ML-r²SCAN predicts that LaRh2 on c-BN(110) has an interface energy of 3.38 J/m². ML-r²SCAN predicts that Mo8P5 on AlSb(110) has an interface energy of 1.12 J/m².